Estimates, from a fitted model

# ML-estimated energy gap [eV]; ML-estimated characteristic Debye temperature [kelvin]; ML-estimated heat of formation [eV/at.]
NaAlAs2S6 | 2.51, 240, -0.64
Cs2LiYI6 | 4.14, 120, -1.71
BaLiS3Sm | 3.08, 280, -2.20
Zn0.89Mn0.11Se | 2.77, 255, -0.85
RbBr0.7I0.3 | 6.22, 125, -1.93
Cu0.94Tl0.06CrS2 | 1.07, 270, -0.72
NaAl3P2S10 (I41/a, no. 88) | 3.49, 286, -0.94
La0.7Gd0.3ErO3 | 5.65, 402, -3.87